Compound, Space group, Theory, A^U
VBiF6, P-1, ML-r²SCAN+U, 6.9
Ca1 Er2 N6 Ta3, C2/m, ML-DFT (r2SCAN), 0.161